Estimates, from a fitted model

For each compound: ML-estimated lattice part of the thermal conductivity [W/mK]; ML-estimated volume per atom [Å³]; ML-estimated bulk modulus B [gigapascals]; ML-estimated melting temperature [K]
BeSnAs$_2$: 17, 22, 70, 1218
Pr$_3$C$_2$Br$_3$: 3.2, 25, 38.6, 1382
BaPdSb: 2.1, 29, 56, 1364
CdSiSb$_2$: 4.3, 29, 56, 824
EuCuSn: 3.0, 24, 50, 1284
SiSbS3: 2.0, 24, 23.6, 861
Sr$_{0.94}$Fe$_{3.84}$Cd$_{0.16}$Sb$_{12.08}$: 1.6, 23, 89, 1124
Ca$_{0.882}$Yb$_{0.098}$P$_{12.08}$Ru$_4$: 7.8, 15.2, 171, 1664
ZnIn$_2$O$_3$S: 10, 14.6, 129, 1752
EuMg$_2$Al$_2$: 4.5, 24, 41.9, 1149
Ba$_2$FeBiTe$_5$: 0.51, 34, 31.7, 1177
Zr$_{0.85}$GaLa$_{0.15}$Pd$_2$: 1.8, 16.8, 138, 1580
CaSi$_7$P$_{12}$: 5.0, 19.2, 62, 1295
Ba$_3$Al$_4$Rh$_4$: 3.0, 23, 52, 1330
NbCoGe: 14, 14.1, 204, 1846
RuAl$_2$Te: 4.0, 18.4, 97, 1525
HoZr3CuSb8: 1.7, 24, 82, 1517
Pt$_{0.99}$Rh$_{0.01}$As$_2$: 19, 17.7, 214, 1613
MgZn$_2$As$_2$: 1.7, 19.5, 62, 1368
ScSbAg: 2.5, 21, 73, 1540
Rb$_{0.95}$K$_{0.05}$EuS$_2$: 1.7, 28, 40.1, 1515
MnTiTe$_3$: 1.7, 26, 33.9, 1194
CuIn$_{0.2}$Al$_{0.8}$Te$_2$: 4.2, 27, 51, 1178
AgCdTmSe$_3$: 1.0, 25, 53, 1284